Estimates, from a fitted model

For each compound: ML-estimated index of refraction; ML-estimated band gap [eV]; ML-estimated formation enthalpy [eV/atom]; ML-estimated thermal conductivity k [W/(m K)]; ML-estimated high-frequency dielectric constant
MgRu2H6Se2O6, 2.2 1.53 -1.1 2.30 4.6
Te0.04S0.96, 2.3 2.45 -0.01 1.40 5.2
KBSi3O8, 1.6 7.59 -3.0 2.39 2.4
DyBa2Cl7, 1.8 6.74 -2.8 0.73 3.2
Li2PdF4 (#148), 1.5 2.85 -2.5 2.63 2.3
ZnSe2O6Cl2, 1.7 4.57 -0.9 1.79 3.0
Zn0.2425Ni0.7275Mg0.014Fe0.01Ca0.006CO3, 1.8 4.03 -1.5 4.33 3.2
LiKWO4, 1.6 5.29 -2.4 1.79 2.6
Ba3BiI3O3, 2.1 3.06 -2.2 0.86 4.3
NaInH2CeO5, 1.9 3.12 -2.2 2.56 3.7
BaMn(SO3)2, 1.7 4.60 -2.1 1.65 3.0
K2SrC2O6, 1.6 6.37 -2.2 1.35 2.5
InRbO2, 1.9 3.63 -1.8 4.19 3.7
Ga5P3O12, 1.7 4.89 -2.3 3.47 3.0
BaPtF6, 1.6 3.55 -2.6 1.20 2.5
ScBS3, 2.5 2.40 -1.3 5.4 6.1
CoH4Pb2O4Cl2 (#99), 1.9 3.18 -1.2 1.19 3.7
Sr2MnAlAsO3, 2.5 1.27 -2.5 2.82 5.8
KHoO2, 1.8 5.96 -3.1 5.3 3.3
La2Sn2O5, 2.4 2.36 -2.7 2.34 5.5
BaMg2AsVO8, 1.8 3.51 -2.7 2.13 3.3
RbCoS2O8, 1.7 2.87 -1.7 2.68 2.8
Li3MgSi2IO6, 1.7 6.32 -2.8 2.08 2.7
Ag2Li6PtC4N4O3, 1.9 3.04 -0.8 1.84 3.5